# Values estimated by a neural network (not calculations)

We ran an ML model of a learned potential on non-crystalline Al0.46Si0.37Mg0.17Ox and found that its mass density ρm is 2.6 g/cc.